# Properties predicted by machine learning for known or invented materials

Al₂SbAs [I4̄2d], magnesium at an interstitial site (Mgᵢ) by an ML model of the study of a defect (r2SCAN+rVV10, against HSE06's band edges) (remark: further charges may be stable) → energy of formation of the defect with the Fermi energy at the gap centre, in the growth limit that favours it 1.86 eV
AlSiP [P3m1], substitutional carbon on the phosphorus site (CP), in the growth that favours it most by ML-r2SCAN with HSE06 band edges (remark: further charges may be stable) → E_form (E_F at midgap) 1.07 eV
Li₈TaNb₇O₂₄ [R3], substitutional chlorine on the oxygen site (ClO) by an ML model of the study of a defect (r2SCAN, against HSE06's band edges) (remark: further charges may be stable) → energy of formation of the defect with the Fermi energy at the gap centre, in the growth limit that favours it 0.68 eV
K2GeF6 [P-3m1], Y on K's site, in the growth that favours it most by ML-r2SCAN with HSE06 band edges (remark: further charges may be stable) → E_form (E_F at midgap) -0.07 eV
HfMoS₄ [P3̄m1], sulfur vacancy defect (VS), in the growth that favours it most by ML-r2SCAN+rVV10 with HSE06 band edges (remark: further charges may be stable) → E_form (E_F at midgap) 1.84 eV
AgCuZnSnTe₄ [I4̄], substitutional aluminum on the zinc site (AlZn), in the growth that favours it most by ML-r2SCAN+rVV10 with HSE06 band edges (remark: further charges may be stable) → E_form (E_F at midgap) 0.37 eV
Cu2AlSiSe2S2 [C2], Al vacancy, in the growth that favours it most by ML-r2SCAN with HSE06 band edges (remark: further charges may be stable) → E_form (E_F at midgap) 1.48 eV
Zn₂SeS [P3m1], substitutional copper on the zinc site (CuZn), in the growth that favours it most by ML-r2SCAN with HSE06 band edges (remark: further charges may be stable) → E_form (E_F at midgap) 0.03 eV
Li2Ti6O13 [C2/m], Mg on Li's site, in the growth that favours it most by ML-r2SCAN with HSE06 band edges (remark: further charges may be stable) → E_form (E_F at midgap) -1.03 eV
enargite-type copper selenophosphate, rhodium at an interstitial site (Rhᵢ), in the growth that favours it most by ML-r2SCAN with HSE06 band edges (remark: further charges may be stable) → E_form (E_F at midgap) 2.36 eV
InAl₃Sb₄ [I4̄2m], hydrogen at an interstitial site (Hᵢ) by an ML model of the study of a defect (r2SCAN, against HSE06's band edges) (remark: further charges may be stable) → energy of formation of the defect with the Fermi energy at the gap centre, in the growth limit that favours it 1.70 eV
Bi₂TeS₂ [R3m], substitutional nitrogen on the sulfur site (NS), in the growth that favours it most by ML-r2SCAN+rVV10 with HSE06 band edges (remark: further charges may be stable) → E_form (E_F at midgap) 2.93 eV